Estimated by a model fitted to DFT

surrogate r²SCAN+rVV10 predicts that an orthorhombic Zr₂Se(100)/rhombohedral Bi₂GeTe₄(0001) junction (remark: this method failed a lab check: work of separation) has a work of separation of 1.28 J/m². surrogate r²SCAN+rVV10 predicts that a TaN(101̄1) (P6̄2m)/tetragonal ScVO₄(100) junction (remark: this method failed a lab check: work of separation) has a work of separation of 1.75 J/m². surrogate r²SCAN+rVV10 gives a tetragonal CuAu(101)/stannite Cu₂CdGeTe₄(110) junction (remark: this method failed a lab check: work of separation) a work of separation of 1.12 J/m². surrogate r²SCAN+rVV10 predicts that P4/mmm FePt(101) on Fm-3m Pd(100) has a work of separation of 3.79 J/m². surrogate r²SCAN+rVV10 gives a fcc Cu(110)/rhombohedral PdCoO₂(011̄2) junction a work of separation of 2.15 J/m². surrogate r²SCAN+rVV10 predicts that a fcc Al(110)/trigonal SnSe₂(0001) junction (remark: this method failed a lab check: work of separation) has a work of separation of 1.74 J/m². surrogate r²SCAN+rVV10 gives a body-centered tetragonal In(001)/monoclinic Ag₂SiS₃(001) junction (remark: this method failed a lab check: work of separation) a work of separation of 0.58 J/m². surrogate r²SCAN+rVV10 gives a tetragonal Ta₅Si₃(110)/trigonal SrSb₂O₆(101̄1) junction (remark: this method failed a lab check: work of separation) a work of separation of 3.18 J/m². surrogate r²SCAN+rVV10 predicts that Pnnm CrB4(100) on Pa-3 RuS2(100) (remark: this method failed a lab check: work of separation) has a work of separation of 3.24 J/m². surrogate r²SCAN+rVV10 gives a bcc Cs(100)/tetragonal Ti₄O₅(100) junction a work of separation of 0.75 J/m². surrogate r²SCAN+rVV10 gives a Pd(111) coating on Li₂CO₃(001) (remark: this method failed a lab check: a work of adhesion's change between two substrates) a work of separation of 0.56 J/m². surrogate r²SCAN+rVV10 predicts that a tetragonal MnF₂(100)/trigonal SrMg₂Bi₂(0001) junction has a work of separation of 0.83 J/m². surrogate r²SCAN+rVV10 predicts that Im-3m Cr(110) on P63/mmc Ru(10-11) has a work of separation of 5.36 J/m². surrogate r²SCAN+rVV10 predicts that I-42d CuPN2(101) on P4mm BaTiO3(100) has a work of separation of 1.33 J/m². surrogate r²SCAN+rVV10 predicts that a cubic Si(110)/tetragonal CuGaS₂(101) junction has a work of separation of 1.57 J/m². surrogate r²SCAN+rVV10 gives a tetragonal Pt₃Ge(101)/orthorhombic Pd₃Te₂(010) junction a work of separation of 2.2 J/m². surrogate r²SCAN+rVV10 gives a tetragonal WSi₂(101)/trigonal Sc₂C(011̄1) junction a work of separation of 2.68 J/m². surrogate r²SCAN+rVV10 gives a tetragonal CdAs₂(100)/InSe(0001) (P6₃/mmc) junction a work of separation of 0.37 J/m². surrogate r²SCAN+rVV10 predicts that Fm-3m Co2MnSi(211) on P42/mnm MoO2(100) has a work of separation of 1.71 J/m². surrogate r²SCAN+rVV10 gives an orthorhombic Ni₂Ge(100)/hexagonal Ti(101̄0) junction a work of separation of 4.06 J/m². surrogate r²SCAN+rVV10 predicts that P6/mmm LaCu2(0001) on P-6m2 WN(0001) has a work of separation of 4.71 J/m². surrogate r²SCAN+rVV10 gives a trigonal Ti₂O(011̄1)/tetragonal CuAu(001) junction a work of separation of 3.09 J/m². surrogate r²SCAN+rVV10 gives Fd-3m MgCu2(100) on Fm-3m CaS(100) (remark: this method failed a lab check: work of separation) a work of separation of 0.85 J/m². surrogate r²SCAN+rVV10 gives Immm LiC(101) on P-3m1 SrZn2P2(10-11) a work of separation of 0.85 J/m².